Estimated by a model fitted to DFT

Compound  Theory  Remark  Work of separation [J/m²]
Cmcm YGe(001) on P42/mnm TaO2(110)  surrogate r2SCAN+rVV10  -  1.65
P63/mmc Ru2B3(10-12) on top of Pmmn Ag3Sn(001)  surrogate r2SCAN+rVV10  -  2.79
Fm-3m TbAs(100) on P63/mmc Al5C3N(0001)  surrogate r2SCAN+rVV10  this method failed a lab check: work of separation  0.73
Pnma IrSi(010) on P63/mmc Ho(0001)  surrogate r2SCAN+rVV10  -  4.03
Sb(0001)–Cu2O(111) interface  surrogate r2SCAN+rVV10  this method failed a lab check: a work of adhesion's change between two substrates  0.89
P63/mmc Ti2GaN(0001) on top of P-3m1 CaMg2Sb2(0001)  surrogate r2SCAN+rVV10  this method failed a lab check: work of separation  2.11
P63/mmc NbSe2(0001) on top of F-43m InP(100)  surrogate r2SCAN+rVV10  this method failed a lab check: work of separation  0.48
Cmcm Nb2B3(010) on top of Pnma IrGe(101)  surrogate r2SCAN+rVV10  -  4.29
P4132 Ta3Al2C(100) on top of Fm-3m HoN(100)  surrogate r2SCAN+rVV10  this method failed a lab check: work of separation  2.88
P42/mnm IrO2(110) on top of Pm-3m TbHg(110)  surrogate r2SCAN+rVV10  -  4.29
P63/mcm Sc5Ge3(10-10) on top of P6/mmm LaCu2(10-11)  surrogate r2SCAN+rVV10  -  2.28
Pnma SrNbO3(010) on top of R-3m NaInSe2(10-14)  surrogate r2SCAN+rVV10  this method failed a lab check: work of separation  1.49